cadmium yttrium gallium selenide CdYGaSe<sub>4</sub> in #82 by ML-r²SCAN and r²SCAN+rVV10 => static k value 12
Fe<sub>3</sub>Ge<sub>2</sub>O<sub>8</sub> in #14 by ML-r²SCAN+U and HSE06 => static k value 12